Approximate values from a learned model for possibly hypothetical materials

With ML-r²SCAN, we obtain for SrRhSn5 [P4/mmm] a reflectivity (650 nm) of 64.6 %.

With ML-r²SCAN+U, we obtain for BaTiAs2O8 [P-3] a ρ_calc of 4.38 g/cm3.

With ML-r²SCAN+rVV10, we obtain for amorphous C61B39 at 3.013 g/cm³ (remark: a learned potential made the glass) an average bond length of 1.605 Å.

Calculations on Mg3Sb3P3Rh2Au4 [P21/m] with ML-r²SCAN yield an imaginary part of the interband dielectric function at 0.75 eV of 31.0.

Calculations on PdRh2Sr6 [Immm] with ML-r²SCAN yield a Re εr at 633 nm wavelength of -2.2.

Calculations on the (010) surface of Hg3WN4 [Pmn21] with ML-r²SCAN yield an average surface stress (fxx + fyy)/2 (positive in tension) of -0.25 N/m.

With ML-r²SCAN, we obtain for Rh2Ni10Fe2Cr3Mn3 [P-1] a reflectivity (650 nm) of 63.6 %.

Calculations on AuHf3O [Cmcm] with ML-r²SCAN yield a cohesive energy including spin-orbit coupling of 6.31 eV atom⁻¹.

With ML-r²SCAN, we obtain for Bi2SbS4Cl [C2/m] a r²SCAN bandgap excluding SOC of 0.70 eV.

With ML-r²SCAN+rVV10 and r²SCAN, we obtain for Be2CuBS4 [I-42m] a total infrared intensity of 3653 km/mol.

With ML-r²SCAN+rVV10 shifted to the HSE06 gap, we obtain for AgAuSnS4 [Imma] an absorption threshold for vertical transitions at α = 10 μm⁻¹ of 1.69 eV.

Calculations on AgPd2As [Cmcm] with ML-r²SCAN yield an atomic volume of 16.4 Å^3/atom.

With ML-r²SCAN+rVV10, we obtain for Ba10Sb4O3 [I4/mmm] a minimum principal-axis bare plasma energy ħω_p,min of 1.07 eV.

With ML-r²SCAN+rVV10, we obtain for Be2Si12HgAs16Se9 [Imm2] a Debye temperature of 253 K.

Calculations on BaNa3Au7S8 [Pc] with ML-r²SCAN yield a Fröhlich α (electrons) of 1.84.

With ML-r²SCAN+U shifted to the HSE06 gap, we obtain for Mn4Fr7PF20 [C2] an index of refraction n for 589 nm light of 1.55.

With ML-r²SCAN+U, we obtain for Ta16MnFe7O48 [C2/m] a Young's modulus of 208 GPa.

Calculations on Hg2Cd6Zn3Te3Se8 [Cmc21] with ML-HSE06+D3 yield a magnetic moment per atom of 0.000 Bohr magnetons per atom.

With ML-r²SCAN+rVV10, we obtain for Sr3O2S [P-3m1] (at 300 K) a phonon frequency below which 50% of the heat is carried of 67.4 1/cm.

Calculations on CuAg10BrF12 [P-1] with ML-r²SCAN yield a Young's modulus of 31.4 GPa.

Calculations on Be3V8Ni2Br9O41 [P2] with ML-r²SCAN+U shifted to the HSE06 gap yield a 589 nm birefringence of 0.31.

Calculations on Co2As5O16 [P2/c] with ML-r²SCAN+U yield an atomic volume of 10.6 Å^3/atom.

With ML-r²SCAN, we obtain for Ca2Cu3SnGe2Mo [P1] a K of 80 GPa.

Calculations on RhBaAsO4 [Cmcm] with ML-r²SCAN yield a mh* (DOS) of 3.81 m0.

With ML-r²SCAN+rVV10 shifted to the HSE06 gap, we obtain for MoSe2Cl2 [C2/m] an index of refraction n for 589 nm light of 3.05.

Calculations on Zn2K2O3 [C2/m] with ML-r²SCAN shifted to the HSE06 gap yield an index of refraction n for 589 nm light of 1.85.

With ML-r²SCAN, we obtain for TiMg6Y6SO16 [Pca21] a Fröhlich electron-phonon coupling parameter for holes of 5.6.

With ML-r²SCAN, we obtain for HgPdLa [P6/mmm] a 44 component of the elastic stiffness tensor in Voigt notation of 17.1 GPa.

With ML-r²SCAN, we obtain for Ba5AlNiSnRhAu6 [Imm2] a fraction of incident sunlight absorbed by an opaque specimen of 47.4 %.

Calculations on Ag7BiTeIr7Pd7S28 [Pm] with ML-r²SCAN yield a cohesive energy including spin-orbit coupling of 3.89 eV atom⁻¹.

Calculations on Nb2Tl5SeS3Cl9 [P-1] with ML-r²SCAN+rVV10 and r²SCAN yield a Fröhlich electron-phonon coupling parameter for holes of 6.3.

With ML-r²SCAN, we obtain for CoCd2SbO6 [P21/m] a magnetic transition temperature from mean-field theory (MFT) of 343 K.